Surrogate-model predictions (not first-principles results).

Calculations on Y and Ge on each other's sites in Ge3 Te6 Y2 [R3m] (charge: 0) with ML-r2SCAN+rVV10 yield an energy cost of swapping two nearby atoms of 0.0 eV.
Calculations on Au and Y on each other's sites in Y3AuN [Cmcm] (charge: 0) with ML-r²SCAN yield an energy cost of swapping two nearby atoms of 3.4 eV.
With ML-r2SCAN+U, we obtain for W and Ba on each other's sites in Ba2 F8 W1 [C2/m] (charge: 0) an energy cost of swapping two nearby atoms of 4.3 eV.
Calculations on Fe and Al on each other's sites in Fe3Al2 [R-3m] (charge: 0) with ML-r²SCAN yield an energy cost of swapping two nearby atoms of 0.8 eV.
With ML-r²SCAN, we obtain for Cu and Si on each other's sites in Cu2 Si2 Y1 [I4/mmm] (charge: 0) an energy cost of swapping two nearby atoms of 1.6 eV.
With ML-r²SCAN, we obtain for Si and Be on each other's sites in Be3 Si1 V2 [R3̄m] (charge: 0) an energy cost of swapping two nearby atoms of 1.4 eV.
Calculations on Fe and Se on each other's sites in FeSe2 [Pnnm] (charge: 0) with ML-r²SCAN yield an energy cost of swapping two nearby atoms of 5.3 eV.
With ML-r²SCAN, we obtain for Zn and Cu on each other's sites in YCuZn [P-62m] (charge: 0) an energy cost of swapping two nearby atoms of 0.3 eV.
Calculations on In and Mn on each other's sites in MnIn12 [Im-3] (charge: 0) with ML-r²SCAN yield an energy cost of swapping two nearby atoms of 1.0 eV.
Calculations on Fe and Ni on each other's sites in B6 Fe5 Mn15 Ni3 [P6̄2m] (charge: 0) with ML-r²SCAN yield an energy cost of swapping two nearby atoms of -0.1 eV.
Calculations on Gd and Rh on each other's sites in GdY5Ga3Rh [P-1] (charge: 0) with ML-r²SCAN yield an energy cost of swapping two nearby atoms of 2.2 eV.
With ML-r²SCAN, we obtain for Al and Ga on each other's sites in Sr2Al3Ga5 [Ibam] (charge: 0) an energy cost of swapping two nearby atoms of 0.2 eV.